Estimated by a model fitted to DFT

Pb(001) on V-terminated V3Si(111) by ML-predicted r²SCAN+rVV10 (remark: this method has passed no lab check, and failed one on pairs that react) → interfacial cleavage energy 2.27 J m-2
Zr5Te4(110)/Ac2O3(01-11) by ML-predicted r²SCAN+rVV10 (remark: this method failed a lab check: work of separation) → work of separation (WoS) 0.97 J m-2
La(111) on Sr-terminated SrMoO3(001) by ML-predicted r²SCAN+rVV10 (remark: this method has passed no lab check, and failed one on pairs that react) → interfacial cleavage energy 1.46 J m-2
Fm-3m Pt(111) on P42/mnm ZnF2(100) by ML-predicted r²SCAN+rVV10 (remark: this method failed a lab check: work of separation) → work of separation (WoS) 0.54 J m-2
ScGe(001)/WSi2(001) by ML-predicted r²SCAN+rVV10 → work of separation (WoS) 2.41 J m-2
Fm-3m HfB12(100) on P-62m TaN(10-10) by ML-predicted r²SCAN+rVV10 → work of separation (WoS) 4.36 J m-2
Pnma CoB(110) on Fm-3m Al(100) by ML-predicted r²SCAN+rVV10 → work of separation (WoS) 3.61 J m-2
Tm(0001)/PtGe(101) by ML-predicted r²SCAN+rVV10 → work of separation (WoS) 3.95 J m-2